These calculated values have been blurred a little, so none is exact.

The value we adopt for the approximate r2SCAN+rVV10 with HSE06 band edges conduction band offset of HfNI with respect to HfNCl of a HfNI/HfNCl heterobilayer is 0.31 eV.
Q: What is the approximate DFT (r2SCAN) charge-state transition level (2+/+) referenced to the VBM for the complex formed by a zirconium-on-aluminum substitution and a sulfur-on-nitrogen substitution in wurtzite aluminium nitride (P63mc)? A: about 2.9 eV.
[approximate DFT (r2SCAN)] The energy at the top of the highest solute-atom jump for gallium-vacancy-assisted migration of gallium-site silicon in β-gallium sesquioxide (-2 charge state) (remark: r2SCAN's barrier changed by +0.40 eV from the smaller supercell to the larger, so it may not be converged in the cell's size) is 3.07 eV.
Q: What is the approximate DFT (r2SCAN) band offset shift (In0.5Al0.5As − InP) for the N-for-As or N-for-P substitution at the heterointerface of In0.5Al0.5As on (001)-oriented InP (impurity sheet density 1.43×10¹⁴ cm⁻²)? A: -0.02 eV.
Our approximate r2SCAN+rVV10 with HSE06 band edges estimate of the conduction band offset of HfO2 with respect to BiGaO3 for the HfO2(010) (Pbca)/BiGaO3(001) heterojunction is 1.36 eV.
Estimated separation work for Pm-3m Sr3SnO(100) on I-43d Sc4C3(100) (remark: this method failed a lab check: work of separation) (approximate r2SCAN+rVV10): about 2.04 J m⁻².
Entry for the complex formed by an oxygen monovacancy and a tungsten-on-hafnium substitution in HfZrO4 (hafnium zirconate) (Pc, chemically ordered alloy): approximate hybrid DFT (HSE06) charge-state transition level (4+/3+) under the CBM = about 2.98 eV.
